Within ML-r2SCAN+rVV10, Rb6Tc6Au3Se8I17 [Cmm2] is found to have a CBM effective mass of 6 m0.

RbAgBaCl4 [P2_1/m] was studied in ML-r2SCAN+rVV10, where its CBM effective mass equals 0.5 m0.

AuAlSiO4 [R3c] was studied in ML-r2SCAN, where its CBM effective mass equals 0.7 m0.

Within ML-r2SCAN+rVV10, Cs8P2Te [Ama2] is found to have a CBM effective mass of 0.4 m0.

Within ML-r2SCAN+rVV10, C15H12Cl2N2O2 [P-1] is found to have a CBM effective mass of 7 m0.

Ag2CF6 [P-3m1] was studied in ML-r2SCAN+rVV10, where its CBM effective mass equals 0.6 m0.

C10H11NO2 [P-1] was studied in ML-r2SCAN+rVV10, where its CBM effective mass equals 6 m0.

Within ML-r2SCAN+U, NiZrTeO6 [P-31c] is found to have a CBM effective mass of 0.7 m0.